Predictions of a model fitted to DFT for materials that may not exist (not first-principles results):

ML-r2SCAN run on Ge3Ga13 (space group P1, #1), neutral point defect V_Ga, Ga-rich finished: energy of formation = 0.43 eV
ML-HSE06 run on ordered AgCrTe0.5Se1.5 (space group C2, #5), neutral point defect V_Se, Se-rich finished: energy of formation = 2.31 eV
ML-r2SCAN run on NaP3 (space group C2/m, #12), neutral point defect V_Na, Na-rich finished: energy of formation = 2.52 eV
ML-r2SCAN+rVV10 run on PdPt15Se16 (space group Fmmm), neutral Pt vacancy, Pt-rich finished: energy of formation = 1.31 eV
ML-r2SCAN run on Mg3PtLa4 (space group Pmm2, #25), neutral point defect V_Pt, Pt-rich finished: energy of formation = 3.01 eV
ML-r2SCAN run on V2SnTe6 (space group P-31m, #162), neutral point defect v_Te, Te-rich finished: energy of formation = 1.17 eV
ML-r2SCAN run on BeCdO2 (space group Pna2_1, #33), neutral point defect V_O, O-rich finished: energy of formation = 4.13 eV
ML-r2SCAN+rVV10 run on La8Nb7VO32 (space group P2), neutral O vacancy, O-rich finished: energy of formation = 4.86 eV
ML-r2SCAN run on SnZnK2 (space group Cmcm, #63), neutral point defect V_K, K-rich finished: energy of formation = 1.16 eV
ML-r2SCAN run on Pd3LaDy3 (space group R3m, #160), neutral point defect V_Dy, Dy-rich finished: energy of formation = 2.00 eV
ML-r2SCAN run on Ba2PdAu (space group Pmmn), neutral Au vacancy, Au-rich finished: energy of formation = 1.59 eV
ML-r2SCAN run on LaMgAg (space group P-62m), neutral La vacancy, La-rich finished: energy of formation = 2.36 eV
ML-r2SCAN run on RhCo3Ga13La (space group Pm-3m, #221), neutral point defect V_Ga, Ga-rich finished: energy of formation = 0.93 eV
ML-r2SCAN+rVV10 run on Zn2AuSbO6 (space group Pbam), neutral O vacancy, O-rich finished: energy of formation = 2.38 eV
ML-r2SCAN run on Ca2BiO6P (space group Cmc2_1, #36), neutral point defect V_Ca, Ca-rich finished: energy of formation = 9.28 eV
ML-r2SCAN+rVV10 run on Tb3Se2 (space group R-3m), neutral Se vacancy, Se-rich finished: energy of formation = 4.94 eV